Rough figures, taken from calculations and perturbed at random

ferroelectric orthorhombic HfO2, substitutional nitrogen impurity at the oxygen site complexed with a substitutional strontium impurity at the hafnium site (N_O–Sr_Hf) by approximate HSE06 hybrid DFT → pairing energy (energy released on pairing) for N_O⁺² + Sr_Hf⁻² -> (N_O-Sr_Hf)⁰ 1.58 eV
GaN, substitutional magnesium impurity at the gallium site complexed with the hydrogen interstitial (Mg_Ga–H_i) by approximate HSE06 hybrid DFT → pairing energy (energy released on pairing) for Mg_Ga⁻¹ + H_i⁺¹ -> (Mg_Ga-H_i)⁰ 1.28 eV
α-Al2O3, substitutional carbon impurity at the oxygen site complexed with a substitutional titanium impurity at the aluminum site (C_O–Ti_Al) by approximate HSE06 hybrid DFT → pairing energy (energy released on pairing) for C_O⁻² + Ti_Al⁰ -> (C_O-Ti_Al)⁻² 0.5 eV
α-quartz GeO2, substitutional aluminum impurity at the germanium site complexed with a substitutional fluorine impurity at the oxygen site (Al_Ge–F_O) by approximate HSE06 hybrid DFT → pairing energy (energy released on pairing) for Fermi level in the middle of the gap 1.59 eV